These calculated values have been blurred a little, so none is exact.

The table lists the approximate r2SCAN binding energy Eb (Cu_Ga[-1] + O_As[+1] → (Cu_Ga-O_As)[0], energy cost of separating the pair) for the Cu_Ga–O_As center in gallium monoarsenide as 0.80 eV.
Modelling the Si_Hf–W_Hf center in monoclinic hafnium zirconate (Pc, modeled as an ordered alloy) with approximate PBE0, one finds that the binding energy Eb (Si_Hf[0] + W_Hf[-1] → (Si_Hf-W_Hf)[-1], energy cost of separating the pair) is 0.37 eV.
With the approximate HSE06 functional, the binding energy Eb (Hf_Al[0] + O_N[0] → (Hf_Al-O_N)[0], energy cost of separating the pair) for the Hf_Al–O_N center in aluminium nitride works out to about 1.47 eV.
Modelling the V_Zr–H_i center in tetragonal zirconium(IV) silicate (I4_1/amd) (remark: v_Zr(-4) may not be converged) with approximate HSE06, one finds that the binding energy Eb (Fermi level at the host's own trapped electron's level, energy cost of separating the pair) is about -0.47 eV.
Approximate HSE06 binding energy Eb (V_S[-1] + H_i[+1] → (V_S-H_i)[0], energy cost of separating the pair) for the V_S–H_i center in 2H-molybdenum(IV) sulfide: about 1.8 eV.
The approximate HSE06 functional places the binding energy Eb (Fermi energy at the valence band edge, energy cost of separating the pair) for the P_In–S_P center in indium monophosphide at about -1.20 eV.
For the N_O–P_Si center in tetragonal zirconium(IV) silicate (I4_1/amd), the approximate HSE06 binding energy Eb (N_O[-1] + P_Si[+1] → (N_O-P_Si)[0], energy cost of separating the pair) is about 0.62 eV.
Next is the W_Hf–H_i center in monoclinic hafnium dioxide (P2_1/c) (remark: some electrons of W_Hf–H_i(-2) may be the host's own), where approximate r2SCAN puts the binding energy Eb (W_Hf[-1] + H_i[-1] → (W_Hf-H_i)[-2], energy cost of separating the pair) at 0.1 eV.
What does approximate PBE0 give for the binding energy Eb (Ti_Si[0] + V_N[+3] → (Ti_Si-V_N)[+3], energy cost of separating the pair) of the Ti_Si–V_N center in β-trisilicon tetranitride? about 0.58 eV.
As for a vacancy of Si next to interstitial H in zinc-blende SiGe (F-43m, an ordered alloy), the binding energy Eb (V_Si[0] + H_i[-1] → (V_Si-H_i)[-1], energy cost of separating the pair) with approximate HSE06 comes out at 2.0 eV.
System: the Mg_B–V_B center in c-boron nitride (remark: Mg_B–v_B(+1) can rearrange into a lower defect; the host may rearrange around Mg_B–v_B(+1); Mg_B–v_B can rearrange into a lower defect); functional: approximate HSE06; binding energy Eb (Mg_B[0] + V_B[+1] → (Mg_B-V_B)[+1], energy cost of separating the pair): 1.19 eV.
Note that the approximate HSE06 binding energy Eb (Fe_Ti[-2] + V_O[+2] → (Fe_Ti-V_O)[0], energy cost of separating the pair) for the Fe_Ti–V_O center in antiferrodistortive strontium titanium oxide (remark: sensitive to the host's soft mode; the perfect host can distort, which the reference lacks) is 0.76 eV.
The binding energy Eb (Zr_Hf[0] + Zr_Hf[0] → (Zr_Hf-Zr_Hf)[0], energy cost of separating the pair) obtained with approximate r2SCAN for the Zr_Hf–Zr_Hf center in baddeleyite-type hafnium dioxide is -0.3 eV.
For the binding energy Eb (N_C[0] + O_C[-1] → (N_C-O_C)[-1], energy cost of separating the pair) for the N_C–O_C center in cubic diamond (carbon), the approximate r2SCAN value is about 3.80 eV.
Entry for the C_Si–Mg_Si center in β-trisilicon tetranitride (P6_3/m) (remark: some electrons of C_Si–Mg_Si(-4) may be the host's own; C_Si–Mg_Si(-4) may not be converged; C_Si(-4) can rearrange into a lower defect; some electrons of C_Si(-4) may be the host's own; C_Si(-4) may not be converged): approximate HSE06 binding energy Eb (Fermi energy at the conduction band edge, energy cost of separating the pair) = about -1.7 eV.
For the binding energy Eb (Ta_Hf[+1] + V_Zr[-4] → (Ta_Hf-V_Zr)[-3], energy cost of separating the pair) for the Ta_Hf–V_Zr center in monoclinic hafnium zirconate (Pc, modeled as an ordered alloy) (remark: Ta_Hf–v_Zr can rearrange into a lower defect; v_Zr can rearrange into a lower defect), the approximate HSE06 value is 0.9 eV.
The predicted binding energy Eb (Fermi energy at mid-gap, energy cost of separating the pair) for the Cl_O–Si_Zn center in zinc monoxide, using approximate HSE06, is about -1.52 eV.
